Q: What does ML-r2SCAN+rVV10 give for Cu(001) on Ti2N(111) (anti-rutile structure) (remark: this method failed a lab check)?
A: The work of separation is 2.86 J/m².

Q: What does ML-r2SCAN+rVV10 give for CuPd(110) deposited on TaN-ended ditantalum nitride (−12−11) (remark: this method failed a lab check)?
A: The work of separation is 3.91 J/m².

Task: estimate the ML-r2SCAN+rVV10 result for tantalum(110) deposited on dimolybdenum carbide (111) (remark: this method failed a lab check).
Answer: work of separation 4.55 J/m²

Q: What does ML-r2SCAN+rVV10 give for rhodium(001) deposited on tin monoxide (001) (remark: this method failed a lab check)?
A: The work of separation is 2.54 J/m².

Q: What does ML-r2SCAN+rVV10 give for CoAl(110) on LaGaO3(010) (orthorhombic perovskite structure) (remark: this method failed a lab check)?
A: The work of separation is 2.34 J/m².

Task: estimate the ML-r2SCAN+rVV10 result for molybdenum(110) deposited on B-ended tantalum diboride (0001) (remark: this method failed a lab check).
Answer: work of separation 5.14 J/m²

Q: What does ML-r2SCAN+rVV10 give for niobium(110) deposited on lead tungstate (001) (remark: this method failed a lab check)?
A: The work of separation is 1.86 J/m².

Task: estimate the ML-r2SCAN+rVV10 result for TiN(001) on WO2(111) (tugarinovite structure) (remark: this method failed a lab check).
Answer: work of separation 1.72 J/m²

Q: What does ML-r2SCAN+rVV10 give for Mg(0001) on Li2O(111) (antifluorite structure) (remark: this method failed a lab check)?
A: The work of separation is 0.27 J/m².

Task: estimate the ML-r2SCAN+rVV10 result for gold(111) deposited on potassium bromide (110) (remark: this method failed a lab check).
Answer: work of separation 0.44 J/m²

Task: estimate the ML-r2SCAN+rVV10 result for platinum(111) deposited on N-ended ditantalum nitride (0001) (remark: this method failed a lab check).
Answer: work of separation 2.25 J/m²

Q: What does ML-r2SCAN+rVV10 give for lithium(110) deposited on titanium nitride (001) (remark: this method failed a lab check)?
A: The work of separation is 1.47 J/m².

Q: What does ML-r2SCAN+rVV10 give for CuAu(101) deposited on lanthanum aluminate (10−14) (remark: this method failed a lab check)?
A: The work of separation is 1.01 J/m².

Task: estimate the ML-r2SCAN+rVV10 result for titanium nitride (001) deposited on hafnium monosilicide (111) (remark: this method failed a lab check).
Answer: work of separation 1.84 J/m²

Task: estimate the ML-r2SCAN+rVV10 result for CuZn(110) deposited on Al-ended titanium aluminum carbide 312 (0001) (remark: this method failed a lab check).
Answer: work of separation 2.76 J/m²

Q: What does ML-r2SCAN+rVV10 give for nickel(001) deposited on ditungsten carbide (111) (remark: this method failed a lab check)?
A: The work of separation is 4.21 J/m².

Q: What does ML-r2SCAN+rVV10 give for zirconium(0001) deposited on zinc oxide (11−20) (remark: this method failed a lab check)?
A: The work of separation is 3.20 J/m².

Task: estimate the ML-r2SCAN+rVV10 result for Pb(111) on SrMoO4(001) (scheelite structure) (remark: this method failed a lab check).
Answer: work of separation 0.34 J/m²

Task: estimate the ML-r2SCAN+rVV10 result for nickel monoaluminide (110) deposited on lithium chloride (001) (remark: this method failed a lab check).
Answer: work of separation 0.25 J/m²

Task: estimate the ML-r2SCAN+rVV10 result for Pd(111) on B-ended W2B(001) (CuAl2 structure) (remark: this method failed a lab check).
Answer: work of separation 4.30 J/m²

Q: What does ML-r2SCAN+rVV10 give for bismuth(0001) deposited on molybdenum monocarbide (10−11) (remark: this method failed a lab check)?
A: The work of separation is 1.30 J/m².

Q: What does ML-r2SCAN+rVV10 give for Cu3Au(111) on Ni2B(112) (CuAl2 structure) (remark: this method failed a lab check)?
A: The work of separation is 3.35 J/m².

Task: estimate the ML-r2SCAN+rVV10 result for Tl(0001) on NaTaO3(010) (orthorhombic perovskite structure) (remark: this method failed a lab check).
Answer: work of separation 0.40 J/m²

Task: estimate the ML-r2SCAN+rVV10 result for calcium(001) deposited on molybdenum monocarbide (10−10) (remark: this method failed a lab check).
Answer: work of separation 2.55 J/m²